KH in P63/mmc / ML-DFT-r2SCAN / mean electron effective mass 0.61 m_e
HfRu3C in Pm-3m / ML-DFT-PBEsol / predicted band gap 0.00 eV